These calculated values have been blurred a little, so none is exact.

For a MgS/ZnMgSe (Zn fraction 0.75) heterostructure grown on GaAs(110), the approximate HSE06 + SOC valence-band offset (MgS minus Zn$_{0.75}$Mg$_{0.25}$Se) is -1.50 eV.
Turning to a Zn$_{0.1875}$Cd$_{0.8125}$Se$_{0.75}$Te$_{0.25}$/MgS$_{0.125}$Se$_{0.4375}$Te$_{0.4375}$ heterostructure grown on Zn$_{0.6875}$Mg$_{0.3125}$Te(001), the approximate HSE06 + SOC valence-band offset (Zn$_{0.1875}$Cd$_{0.8125}$Se$_{0.75}$Te$_{0.25}$ minus MgS$_{0.125}$Se$_{0.4375}$Te$_{0.4375}$) amounts to about 0.55 eV.
[approximate HSE06 + SOC] The valence-band offset (GaSb minus In$_{0.375}$Al$_{0.25}$Ga$_{0.375}$As$_{0.25}$Sb$_{0.75}$) for a GaSb/In$_{0.375}$Al$_{0.25}$Ga$_{0.375}$As$_{0.25}$Sb$_{0.75}$ heterostructure grown on InAs$_{0.875}$P$_{0.125}$(001) is 0.0 eV.
For In0.1875Ga0.8125P0.8125Sb0.1875/Ge on Ge(110), approximate HSE06 + SOC gives the valence-band offset (In$_{0.1875}$Ga$_{0.8125}$P$_{0.8125}$Sb$_{0.1875}$ minus Ge) as -0.81 eV.
According to approximate HSE06 + SOC, the valence-band offset (In$_{0.3125}$Al$_{0.6875}$As$_{0.875}$Sb$_{0.125}$ minus In$_{0.5}$Ga$_{0.5}$P$_{0.75}$Sb$_{0.25}$) for an In$_{0.3125}$Al$_{0.6875}$As$_{0.875}$Sb$_{0.125}$/In$_{0.5}$Ga$_{0.5}$P$_{0.75}$Sb$_{0.25}$ heterostructure grown on InP(001) equals about 0.00 eV.
The approximate HSE06 + SOC prediction for the valence-band offset (InP$_{0.125}$Sb$_{0.875}$ minus InSb) of an InPSb (Sb fraction 0.875)/InSb heterostructure grown on InSb(001) (remark: a layer has next to no gap) is 0.0 eV.
Property: valence-band offset (In$_{0.125}$Al$_{0.875}$P$_{0.4375}$Sb$_{0.5625}$ minus Zn$_{0.8125}$Mg$_{0.1875}$S$_{0.3125}$Se$_{0.0625}$Te$_{0.625}$); system: In0.125Al0.875P0.4375Sb0.5625/Zn0.8125Mg0.1875S0.3125Se0.0625Te0.625 on InP(110); approximate HSE06 + SOC value: about 0.5 eV.
The approximate HSE06 + SOC prediction for the valence-band offset (In$_{0.0625}$Ga$_{0.9375}$As$_{0.125}$P$_{0.875}$ minus GaP) of an In$_{0.0625}$Ga$_{0.9375}$As$_{0.125}$P$_{0.875}$/GaP heterostructure grown on Al$_{0.8125}$Ga$_{0.1875}$P(001) is about -0.06 eV.
Note that the approximate HSE06 + SOC valence-band offset (In$_{0.875}$Ga$_{0.125}$P minus In$_{0.625}$Ga$_{0.375}$P) for In0.875Ga0.125P/In0.625Ga0.375P on InP(001) is about -0.1 eV.
When a Hg$_{0.25}$Mg$_{0.75}$Se$_{0.0625}$Te$_{0.9375}$/MgTe heterostructure grown on CdTe(001) is treated with approximate HSE06 + SOC, the valence-band offset (Hg$_{0.25}$Mg$_{0.75}$Se$_{0.0625}$Te$_{0.9375}$ minus MgTe) is 0.47 eV.
Q: What is the approximate HSE06 + SOC valence-band offset (MgSe minus In$_{0.25}$Al$_{0.75}$P$_{0.5}$Sb$_{0.5}$) for a MgSe/In$_{0.25}$Al$_{0.75}$P$_{0.5}$Sb$_{0.5}$ heterostructure grown on InP(110)? A: -1.97 eV.
For a β-Al$_{0.5}$In$_{0.5}$GaO$_3$/β-Al$_{0.5}$In$_{0.25}$Ga$_{1.25}$O$_3$ heterostructure grown on β-Al$_{0.25}$In$_{0.25}$Ga$_{1.5}$O$_3$(010) (remark: this method failed a lab check: barrier for holes), the valence-band offset (β-Al$_{0.5}$In$_{0.5}$GaO$_3$ minus β-Al$_{0.5}$In$_{0.25}$Ga$_{1.25}$O$_3$) expected from approximate dielectric-dependent hybrid + SOC is -0.03 eV.
Checked the approximate HSE06 + SOC valence-band offset (Mg$_{0.25}$Zn$_{0.75}$O minus ZnO) for a MgZnO (Mg fraction 0.25)/ZnO heterostructure grown on In$_{0.3125}$Ga$_{0.6875}$N(0001) (remark: this method failed a lab check: barrier for holes) and got about -0.19 eV.
Approximate HSE06 + SOC valence-band offset (Al$_{0.1875}$Ga$_{0.8125}$As minus In$_{0.0625}$Al$_{0.9375}$As) for Al0.1875Ga0.8125As/In0.0625Al0.9375As on GaAs(001): about 0.32 eV.
At the approximate HSE06 + SOC level, the valence-band offset (Si$_{0.90625}$Sn$_{0.09375}$ minus Si$_{0.59375}$Ge$_{0.375}$Sn$_{0.03125}$) for Si0.90625Sn0.09375/Si0.59375Ge0.375Sn0.03125 on Ge(001) is -0.1 eV.
The value we adopt for the approximate HSE06 + SOC valence-band offset (In$_{0.1875}$Al$_{0.75}$Ga$_{0.0625}$N minus In$_{0.0625}$Al$_{0.625}$Ga$_{0.3125}$N) of an In$_{0.1875}$Al$_{0.75}$Ga$_{0.0625}$N/In$_{0.0625}$Al$_{0.625}$Ga$_{0.3125}$N heterostructure grown on GaN(0001) (remark: this method failed a lab check: barrier for holes) is about -0.19 eV.
If approximate HSE06 + SOC is used for a GaAsP (P fraction 0.375)/AlGaAs (Al fraction 0.6875) heterostructure grown on GaAs(110), the resulting valence-band offset (GaAs$_{0.625}$P$_{0.375}$ minus Al$_{0.6875}$Ga$_{0.3125}$As) is about 0.0 eV.
The entry for a HgCdTe (Hg fraction 0.4375)/CdSeTe (Te fraction 0.6875) heterostructure grown on CdTe(001) records the approximate HSE06 + SOC valence-band offset (Hg$_{0.4375}$Cd$_{0.5625}$Te minus CdSe$_{0.3125}$Te$_{0.6875}$) as about 0.23 eV.
